amorphous Ge0.26Si0.22Te0.16Se0.36
functional: ML-r2SCAN+rVV10
remark: a learned potential made the glass
energy of formation from the elements: -0.13 eV per atom

amorphous SiAlBOxNy (Si:Al:B = 81:16:3, O:N = 51:49)
functional: ML-r2SCAN+rVV10
remark: a learned potential made the glass
energy of formation from the elements: -1.96 eV per atom

amorphous Y0.86Ta0.07Ge0.07O1.605
functional: ML-r2SCAN+rVV10
remark: a learned potential made the glass
energy of formation from the elements: -3.64 eV per atom

amorphous La0.85Si0.15O1.575
functional: ML-r2SCAN+rVV10
remark: a learned potential made the glass
energy of formation from the elements: -3.63 eV per atom

amorphous Co0.74W0.26
functional: ML-r2SCAN
remark: a learned potential made the glass
energy of formation from the elements: 0.25 eV per atom

amorphous Zr0.93Se0.07 (ρ = 3.483 g/cm³)
functional: ML-r2SCAN+rVV10
remark: a learned potential made the glass
energy of formation from the elements: 0.15 eV per atom

amorphous Hf0.33Al0.32Sr0.27Si0.08O1.57
functional: ML-r2SCAN+rVV10
remark: a learned potential made the glass
energy of formation from the elements: -3.43 eV per atom

amorphous Zr0.55Si0.23Ti0.22O2
functional: ML-r2SCAN+rVV10
remark: a learned potential made the glass
energy of formation from the elements: -3.41 eV per atom

amorphous Ta64Sr19La17 oxide
functional: ML-r2SCAN+rVV10
remark: a learned potential made the glass
energy of formation from the elements: -3.26 eV per atom

amorphous Ga42Sn34Zn24 oxide
functional: ML-r2SCAN+rVV10
remark: a learned potential made the glass
energy of formation from the elements: -1.82 eV per atom

amorphous Mg0.54La0.46O1.23
functional: ML-r2SCAN+rVV10
remark: a learned potential made the glass
energy of formation from the elements: -3.23 eV per atom

amorphous Fe0.7Ga0.11Si0.19
functional: ML-r2SCAN
remark: a learned potential made the glass
energy of formation from the elements: -0.06 eV per atom

amorphous HfAlSiOxNy (Hf:Al:Si = 70:16:14, O:N = 50:50)
functional: ML-r2SCAN+rVV10
remark: a learned potential made the glass
energy of formation from the elements: -2.52 eV per atom

amorphous Sn0.45Ga0.3Ge0.25O1.85
functional: ML-r2SCAN+rVV10
remark: a learned potential made the glass
energy of formation from the elements: -1.78 eV per atom

amorphous Ca0.79Al0.21O1.105
functional: ML-r2SCAN+rVV10
remark: a learned potential made the glass
energy of formation from the elements: -3.13 eV per atom

amorphous Si0.48Al0.22B0.23Ti0.07O1.775
functional: ML-r2SCAN+rVV10
remark: a learned potential made the glass
energy of formation from the elements: -2.92 eV per atom